FeP<sub>2</sub> (010) (Pnnm)/BaSnO<sub>3</sub> (100) (Pm-3m) by ML-r2SCAN+rVV10 with HSE06 band edges -> VBO (FeP<sub>2</sub> relative to BaSnO<sub>3</sub>) 1.60 eV
HgF<sub>2</sub> (111) (Fm-3m)/MoS<sub>2</sub> (0001) (R3m) by ML-r2SCAN+rVV10 with HSE06 band edges -> VBO (HgF<sub>2</sub> relative to MoS<sub>2</sub>) -2.31 eV
BaO<sub>2</sub> (001) (I4/mmm)/SiO<sub>2</sub> (10-11) (P3<sub>2</sub>21), coincidence cell 3 by ML-r2SCAN+rVV10 with HSE06 band edges -> VBO (BaO<sub>2</sub> relative to SiO<sub>2</sub>) 2.78 eV
R-3m KLaS2(0001) on Pnma SrZrO3(010) by ML-r2SCAN+rVV10 with HSE06 band edges -> VBO (KLaS<sub>2</sub> relative to SrZrO<sub>3</sub>) 1.56 eV
P42/mnm MgF2(101) on C2/c LuNbO4(010) by ML-r2SCAN+rVV10 with HSE06 band edges -> VBO (MgF<sub>2</sub> relative to LuNbO<sub>4</sub>) -1.99 eV
CdS (110) (F-43m)/AgAlS<sub>2</sub> (101) (I-42d) by ML-r2SCAN+rVV10 with HSE06 band edges -> VBO (CdS relative to AgAlS<sub>2</sub>) -0.16 eV
GaGeTe (0001) (R-3m)/BaF<sub>2</sub> (110) (Fm-3m), coincidence cell 3 by ML-r2SCAN+rVV10 with HSE06 band edges -> VBO (GaGeTe relative to BaF<sub>2</sub>) 3.91 eV
Sr<sub>2</sub>TiO<sub>4</sub> (001) (I4/mmm)/Ba<sub>2</sub>BiSbO<sub>6</sub> (01-12) (R-3), coincidence cell 3 by ML-r2SCAN+rVV10 with HSE06 band edges -> VBO (Sr<sub>2</sub>TiO<sub>4</sub> relative to Ba<sub>2</sub>BiSbO<sub>6</sub>) -1.05 eV
AlGaN<sub>2</sub> (100) (Pmc2<sub>1</sub>) [wurtzite (11-20)]/K<sub>2</sub>Pt (110) (Fm-3m) by ML-r2SCAN+rVV10 with HSE06 band edges -> VBO (AlGaN<sub>2</sub> relative to K<sub>2</sub>Pt) -0.91 eV
InP (100) (F-43m)/MoO<sub>3</sub> (100) (Pnma) by ML-r2SCAN+rVV10 with HSE06 band edges -> VBO (InP relative to MoO<sub>3</sub>) 2.57 eV
KCl (110) (Fm-3m)/C (110) (Fd-3m), coincidence cell 2 by ML-r2SCAN+rVV10 with HSE06 band edges -> VBO (KCl relative to C) -0.73 eV
ZrSiO<sub>4</sub> (100) (I4<sub>1</sub>/amd)/K<sub>2</sub>Se (110) (Fm-3m) by ML-r2SCAN+rVV10 with HSE06 band edges -> VBO (ZrSiO<sub>4</sub> relative to K<sub>2</sub>Se) -2.51 eV